- film of Ca2Ga2O5 (010) on rhombohedral BiGaO3 (11-20): ML-r2SCAN+rVV10 (remark: this method failed a lab check) work of separation 2.5 J/m²
- Ni-Rh-Pt compound NiRh2Pt (P4mm): ML-r²SCAN estimated band gap 0.0 eV
- ZnS0.3125Se0.5Te0.1875/Zn0.8125Mg0.1875S0.25Se0.75 heterojunction grown on GaAs(001): ML-HSE06 with spin–orbit coupling (remark: this method failed a lab check) hole barrier from the first layer into the second 0.5 eV
- Y-Rh-Au compound Y3Rh2Au (P23): ML-r²SCAN resistivity at 300 K 41 μΩ cm